Estimates for ideal, clean interfaces

estimated r²SCAN+rVV10 predicts that tetragonal LuVO₄(110) with a fcc Cu(100) overlayer (remark: this method failed a lab check: work of separation) has a work of separation per unit area of 0.86 J/m2.
estimated r²SCAN+rVV10 predicts that SiO₂(101) (I4̄2d) with a fcc Cu(110) overlayer (remark: this method failed a lab check: work of separation) has a work of separation per unit area of 1.72 J/m2.
estimated r²SCAN+rVV10 predicts that SiO₂(100) (I4̄2d) with a cubic K₂PtCl₆(100) overlayer has a work of separation per unit area of 0.61 J/m2.
estimated r²SCAN+rVV10 gives Im-3m Li(111) on Pnma Pd3B(010) a work of separation per unit area of 2.94 J/m2.
estimated r²SCAN+rVV10 gives hexagonal Pt₂Si₃(0001) with a cubic Fe(100) overlayer a work of separation per unit area of 3.94 J/m2.
estimated r²SCAN+rVV10 predicts that P42/mnm MoO2(001) on I-4 Ti3Ge(110) has a work of separation per unit area of 3.62 J/m2.
estimated r²SCAN+rVV10 gives rhombohedral InF₃(101̄4) with a tetragonal HfSiS(001) overlayer (remark: this method failed a lab check: work of separation) a work of separation per unit area of 1.31 J/m2.
estimated r²SCAN+rVV10 gives perovskite YScO₃(001) with a cubic KZnF₃(110) overlayer a work of separation per unit area of 2.27 J/m2.